Learned estimates of DFT results for known or invented materials.

ML-r2SCAN run on K2LaYSe4O12 in P-1 finished: r2SCAN band gap without spin-orbit coupling = 4.46 eV
ML-r2SCAN run on LuGa3O6 (lutetium gallium oxide) in P-1 finished: ΔE(VB1–VB2) = 0.023 eV
ML-r2SCAN run on Mg2Zn6Sn3GeN8 in Cmmm finished: visible light transmittance of a 10 nm film = 54.7 %
ML-r2SCAN run on YIr4B4 (yttrium iridium boride) in P42/n, V(B)⁰, B-rich regime finished: ΔEf without atomic relaxation = 1.77 eV
ML-r²SCAN+rVV10 run on Ba8Sc7Sb7 (barium scandium antimonide) in C222 finished: C11 = 68 GPa
ML-r²SCAN+rVV10 run on Ti3RbBr3 in Pm-3m finished: B/G ratio = 1.68
ML-r2SCAN run on Pd8Ir in Immm finished: formation energy per atom including spin-orbit coupling = 0.05 eV/atom
ML-r2SCAN run on Tl2BaCr2O8 (thallium barium chromium oxide) in R-3m finished: vibrational free energy F_vib at T = 100 K = 54.4 meV/atom
ML-r2SCAN run on Li4AsTe in P4/mmm finished: absorptive part of the interband relative permittivity at 0.5 eV = 2.79
ML-r2SCAN run on CaFeAl2 in Cmcm finished: saturation magnetization = 0.239 T
ML-r²SCAN with HSE06 band edges run on Ba2YSbO6 in R-3, Sb(Y), growth conditions giving the lowest defect formation energy (remark: further charges may be stable) finished: formation energy at the VBM for charge state -1 = 5.71 eV
ML-r²SCAN+U run on CoGaRhO4 (cobalt gallium rhodium oxide) in P4122 finished: C11 = 299 GPa